Estimates, from a fitted model

Table. ML-estimated Debye temperature [kelvins].
Ce0.15La0.85Sb = 220
YBiO (F-43m) = 209
Ba5In4Sb5 = 168
Hf2AlCl0.2N0.8 (P63/mmc) = 367
PI5 = 97.0
Sm2Hf2O7 = 459
Mn3.4Sn0.6 = 344
La2Na3P5 = 316
SrAg2SnTe2Se2 = 153
Pr4As7Ir8 = 277
Si3B4Pt9 = 253
MnZn3Ru4Se12 = 240
Er0.05Ta0.95 = 257
Ba0.765Sr0.085Ir4As12 (Im-3) = 305
Re5AuGe = 280
Cr4Ni3Te16 = 193
Ba2Zn2Ni(TiO)2 = 255
Mn2Cu5S7 = 283
Y3N4 = 494
SiNi2Sn2 = 315
SrCo4InO7 = 381
GeSe3 = 170
CeAlGa0.3P0.7 = 318
Mo0.76Re0.24 = 411
Mg2.97Y0.03Sb1.5Bi0.5 = 206
YbRh1.3Fe0.7Si2 = 337
Ca2CeRuO6 = 445
LaNi2CO2 = 384
BaBi2 = 142
Mn4Ni = 409
Ni0.2125Pd0.6375V2Se4 (C2/m) = 239
Mn2CO = 509